Surrogate-model predictions for real and hypothetical materials.

ML-r2SCAN+rVV10 run on Re(0001)/ZrNCl monolayer contact finished: work of adhesion W_adh for rigid separation = 0.45 J m-2